Neural-network predictions for possibly hypothetical materials (not first-principles results)

ML-r2SCAN+rVV10 predicts that Na3SrEu2BiSb2 (Amm2) has a hole DOS mass m_dh of 8.6 m_0.

ML-r2SCAN predicts that ScNi6Ge6 (Immm) has a 400–700 nm absorption cross section per volume of a sphere in water in the small-particle limit of 13.3 μm²/μm³.

ML-HSE06 predicts that Pr4Mo3WO14 (I41/a) has a refraction index of 2.40.

ML-r2SCAN predicts that Y4ScAl12 (Im-3m) has a reflectance at the dip of 56.7 %.